Surrogate-model predictions

FeB-type ZrGe(110) deposited on tetragonal TiGa₃(001) / ML-predicted r2SCAN+rVV10 / separation work: 2.47 J m-2
tetragonal Hf₅Te₄(110) deposited on trigonal Ti₂O(011̄1) / ML-predicted r2SCAN+rVV10 / separation work: 1.9 J m-2
orthorhombic YSi(001) deposited on cubic ZrRh₃(110) / ML-predicted r2SCAN+rVV10 / separation work: 4.21 J m-2
α-Ti₂Se(100) deposited on cubic CuI(110) / ML-predicted r2SCAN+rVV10 (remark: this method failed a lab check: work of separation) / separation work: 1.48 J m-2
Pm-3m SrMg(110) on Fm-3m Co2FeAl(110) / ML-predicted r2SCAN+rVV10 / separation work: 2.34 J m-2
Ni(001) on BaF₂(110) / ML-predicted r2SCAN+rVV10 (remark: this method failed a lab check: a work of adhesion's change between two substrates) / ideal work of separation (W_sep): 0.59 J m-2
cubic SrTl(111) deposited on rhombohedral Ni₃Se₂(101̄1) / ML-predicted r2SCAN+rVV10 / separation work: 1.35 J m-2
cubic RuAl(110) deposited on cubic TiN(100) / ML-predicted r2SCAN+rVV10 / separation work: 2.75 J m-2
P63/mmc Cd(0001) on R-3m RbTmS2(0001) / ML-predicted r2SCAN+rVV10 (remark: this method failed a lab check: work of separation) / separation work: 0.25 J m-2
monoclinic Ni₅Ge₃(100) deposited on orthorhombic Ti₃B₄(001) / ML-predicted r2SCAN+rVV10 / separation work: 4.49 J m-2
A15 Cr₃Si(100) deposited on tetragonal MgF₂(110) / ML-predicted r2SCAN+rVV10 (remark: this method failed a lab check: work of separation) / separation work: 0.8 J m-2
Nb(110) on Al-ended LiAlO₂(101) / ML-predicted r2SCAN+rVV10 (remark: this method failed a lab check: a work of adhesion's change between two substrates) / ideal work of separation (W_sep): 2.07 J m-2
Fm-3m TaC(100) on R-3 In6WO12(12-3-1) / ML-predicted r2SCAN+rVV10 (remark: this method failed a lab check: work of separation) / separation work: 1.84 J m-2
Ir(001) on CaWO₄(112) / ML-predicted r2SCAN+rVV10 (remark: this method failed a lab check: a work of adhesion's change between two substrates) / ideal work of separation (W_sep): 0.99 J m-2
trigonal SrZn₂As₂(101̄1) deposited on rhombohedral Sr₂NI(101̄1) / ML-predicted r2SCAN+rVV10 / separation work: 0.48 J m-2
cubic RbCl(110) deposited on cubic C(111) / ML-predicted r2SCAN+rVV10 / separation work: 0.03 J m-2
AgMg(110) on Al-ended Ta₂AlC(0001) / ML-predicted r2SCAN+rVV10 (remark: this method has passed no lab check, and failed one on pairs that react) / ideal work of separation (W_sep): 2.4 J m-2
Pa-3 CuS2(110) on I4/mmm ZrAl3(001) / ML-predicted r2SCAN+rVV10 / separation work: 2.78 J m-2
hexagonal Tm(0001) deposited on trigonal BaMg₂Sb₂(0001) / ML-predicted r2SCAN+rVV10 (remark: this method failed a lab check: work of separation) / separation work: 1.51 J m-2
hexagonal TaB₂(0001) deposited on tetragonal Hf₂Si(101) / ML-predicted r2SCAN+rVV10 / separation work: 4.41 J m-2
B2 HoMg(100) deposited on hexagonal Ta₃AlC₂(0001) / ML-predicted r2SCAN+rVV10 / separation work: 3.32 J m-2
L10 MnPt(110) deposited on rhombohedral BiAlO₃(112̄0) / ML-predicted r2SCAN+rVV10 (remark: this method failed a lab check: work of separation) / separation work: 2.14 J m-2
monoclinic Nb₂Se(001) deposited on hexagonal InGaO₃(101̄2) / ML-predicted r2SCAN+rVV10 (remark: this method failed a lab check: work of separation) / separation work: 1.59 J m-2
hexagonal PtSn(101̄0) deposited on orthorhombic IrSi(010) / ML-predicted r2SCAN+rVV10 / separation work: 2.17 J m-2
orthorhombic NiSi(111) deposited on orthorhombic SrZnO₂(001) / ML-predicted r2SCAN+rVV10 (remark: this method failed a lab check: work of separation) / separation work: 2.17 J m-2
tetragonal ZrSiS(001) deposited on AlB2-type ThNi₂(101̄1) / ML-predicted r2SCAN+rVV10 / separation work: 1.71 J m-2
CsCl-type TbZn(110) deposited on tetragonal Ta₃B₂(100) / ML-predicted r2SCAN+rVV10 / separation work: 3.47 J m-2
Pu2C3-type Y₂C₃(100) deposited on tetragonal BaNb₇O₉(001) / ML-predicted r2SCAN+rVV10 / separation work: 1.7 J m-2
R-3m SrCN2(01-12) on R-3m RbLuS2(0001) / ML-predicted r2SCAN+rVV10 / separation work: 0.23 J m-2
bcc V(110) deposited on rhombohedral MgAl₂Se₄(0001) / ML-predicted r2SCAN+rVV10 (remark: this method failed a lab check: work of separation) / separation work: 0.89 J m-2
orthorhombic VB(010) deposited on cubic GaSb(110) / ML-predicted r2SCAN+rVV10 (remark: this method failed a lab check: work of separation) / separation work: 2.91 J m-2
bcc V(110) deposited on cubic MnSe(100) / ML-predicted r2SCAN+rVV10 (remark: this method failed a lab check: work of separation) / separation work: 2.42 J m-2